{"compound": "TcAg2Zn", "space_group": "Fm-3m", "method": "ML-r2SCAN", "bulk modulus [GPa]": 142}
{"compound": "Gd2SiTe(101) surface", "space_group": "I4_1/amd", "method": "ML-r2SCAN", "work function Φ [eV]": 3.60}
{"compound": "AgCrZrS4 (silver chromium zirconium sulfide)", "space_group": "P2/m", "method": "ML-r²SCAN+rVV10", "conduction-band effective mass [m0]": 0.73}
{"compound": "BaHgS2 (barium mercury sulfide)", "space_group": "P6_3mc", "method": "ML-r2SCAN", "estimated band gap E_g [eV]": 1.67}
{"compound": "amorphous Sn69Si15W16 oxide", "method": "ML-r²SCAN with HSE06's shift", "remark": "a learned potential made the glass; this method failed a lab check", "estimated Tauc band gap [eV]": 3.38}
{"compound": "interface of AlSb with ZnxMg1−xTe (x = 0.1875) grown on In0.75Al0.25Sb(110)", "method": "ML-HSE06 + spin-orbit coupling", "remark": "this method failed a lab check", "valence band offset E_v(AlSb) − E_v(Zn0.1875Mg0.8125Te) [eV]": 1.16}
{"compound": "interface of In0.9375Ga0.0625As0.75P0.25 with InxAl1−xAs (x = 0.25) grown on AlAs0.375Sb0.625(001)", "method": "ML-HSE06 + spin-orbit coupling", "remark": "this method failed a lab check", "conduction band offset E_c(In0.25Al0.75As) − E_c(In0.9375Ga0.0625As0.75P0.25) [eV]": 0.86}
{"compound": "Re(0001)/layered boron nitride-type BN(0001) interface", "method": "ML-r²SCAN+rVV10 with HSE06 band edges", "electron Schottky barrier [eV]": 2.82}
{"compound": "LaAl2Ge2 (lanthanum aluminum germanide)", "space_group": "I4/mmm", "method": "ML-r2SCAN", "heat of formation [eV atom⁻¹]": -0.45}
{"compound": "In3Pt on amorphous Al2O3", "method": "ML-r2SCAN", "remark": "a learned potential made the glass; this method failed a lab check", "effective workfunction Φ_eff [eV]": 3.98}
{"compound": "Nb6Cr7In2Mo18Ir6", "space_group": "P3m1", "method": "ML-r2SCAN", "bulk modulus [GPa]": 246}
{"compound": "Fm-3m Ir(100) on P-4m2 AlGaAs2(112) [zincblende (110)]", "method": "ML-r²SCAN+rVV10", "remark": "this method failed a lab check", "ideal work of separation [J/m^2]": 3.60}
{"compound": "HfO2 covered by crystalline HfMoC2", "method": "ML-r2SCAN", "remark": "a learned potential made the glass; this method failed a lab check", "effective workfunction Φ_eff [eV]": 4.15}
{"compound": "PtAs (platinum arsenide)", "space_group": "Pnma", "system": "neutral As vacancy defect, As-rich growth conditions", "method": "ML-r2SCAN", "ΔE_f [eV]": 0.85}
{"compound": "Sr0.7Ge0.3O1.3/GaN", "method": "ML-r²SCAN with hybrid band edges", "remark": "a learned potential made the glass; this method failed a lab check", "conduction-band offset ΔE_c (barrier for electrons) [eV]": 1.40}
{"compound": "PtAl(110) on a rhombohedral Al2O3(01-12) substrate, coincidence cell 2", "method": "ML-r²SCAN+rVV10 with HSE06 band edges", "remark": "this method failed a lab check", "electron Schottky barrier [eV]": 3.78}
{"compound": "CuAsO4", "space_group": "P2_1/c", "method": "ML-r²SCAN+U", "conduction-band effective mass [m0]": 2.08}
{"compound": "CsAgCuF5 (cesium silver copper fluoride)", "space_group": "C2/c", "system": "(20-1) slab, from the bulk band edges", "method": "ML-HSE06", "IP [eV]": 7.47}
{"compound": "CrPdO4(SO4)", "space_group": "P1", "method": "ML-r2SCAN", "conduction-band effective mass [m0]": 4.2}
{"compound": "Zn(0001)/O-terminated PtCoO2(01−11) interface", "method": "ML-r²SCAN+rVV10", "remark": "this method failed a lab check", "ideal work of separation [J/m^2]": 1.77}
{"compound": "GaSb(110)–Nb4N5 interface", "method": "ML-r2SCAN", "interfacial energy [J/m^2]": 1.53}
{"compound": "Ag(001)/Sc2O3(110) interface", "method": "ML-r²SCAN+rVV10 with HSE06 band edges", "electron Schottky barrier [eV]": 2.45}
{"compound": "Ga2O3", "space_group": "Pccn", "system": "(110) surface, from the bulk band edges", "method": "ML-HSE06", "IP [eV]": 8.66}
{"compound": "AgBe2GaTe4 (silver beryllium gallium telluride)", "space_group": "I-4", "system": "interstitial H atom", "method": "an ML model of the study of a defect (r²SCAN, against HSE06's band edges)", "remark": "further charges may be stable", "E_form (mid-gap Fermi level, growth conditions favoring the defect) [eV]": 1.90}